Formula	Symmetry	Functional	Average electron effective mass [m_e]
C22H18CoN2O10	#2	ML-r²SCAN+rVV10	5.9
C6H12ZnMnO12	P2	ML-r²SCAN+U+rVV10	8.4
C14H14ClNO5	#4	ML-DFT (r2SCAN)	9.2
Ra2Cu3O5 (radium copper oxide)	#65	ML-r²SCAN+U	1.75
InAsS4	P21/c	ML-r²SCAN+rVV10	0.74
murdochite-type MnMg6O8	-	ML-r²SCAN+U	1.76
H13C16N3O4	#4	ML-r²SCAN+rVV10	9.9
BiNbO2(TeO3)2	Cmce	ML-DFT (r2SCAN)	1.45
In6Sr3Te4Se2S6	#162	ML-r²SCAN+rVV10	0.245
IrAs3S6	P21/m	ML-r²SCAN+rVV10	0.51
NaPuTe2	R-3m	ML-r²SCAN+rVV10	10.0
La7GdO12	I212121	ML-DFT (r2SCAN)	0.70
Ba3Sc2MoO9	P-3m1	ML-DFT (r2SCAN)	1.37
CaSrAuAs (calcium strontium gold arsenide)	#216	ML-r²SCAN+rVV10	0.143
In2HfI6	P21/c	ML-r²SCAN+rVV10	1.45
Sr2ZnSn2O7 (strontium zinc tin oxide)	#9	ML-DFT (r2SCAN)	0.33
HgTc2O8 (mercury technetium oxide)	#164	ML-r²SCAN+rVV10	2.70
P2O3F4	#54	ML-r²SCAN+rVV10	0.68
Al4Ba3Ge4Te3O23	#7	ML-DFT (r2SCAN)	1.72
Na3NpPu2S6 (sodium neptunium plutonium sulfide)	#81	ML-r²SCAN+rVV10	11.9
VO3 (vanadium oxide)	#14	ML-r²SCAN+rVV10	2.27
Na2ZrNpN4 (sodium zirconium neptunium nitride)	#10	ML-DFT (r2SCAN)	2.01
Rb6Tm22Te27Se9	Cm	ML-r²SCAN+rVV10	0.53
NaMn2FeO6 (sodium manganese iron oxide)	#12	ML-r²SCAN+U	2.9
La2H10C13N12	#111	ML-r²SCAN+rVV10	5.9
ordered Ba1.8Sr1.2Li4P4	#71	ML-DFT (r2SCAN)	0.92
ordered Rb0.5K0.5CsTe	#164	ML-r²SCAN+rVV10	0.29
CoNb2O6 (cobalt niobium oxide)	#15	ML-r²SCAN+U	3.8
InCdZnTlMg5Se8	#148	ML-DFT (r2SCAN)	0.44
Bi2NiO7S	#15	ML-DFT (r2SCAN)	1.18
CsAgReO4 (cesium silver rhenium oxide)	#82	ML-DFT (r2SCAN)	3.3
MgAsO3	P21/c	ML-r²SCAN+U	1.59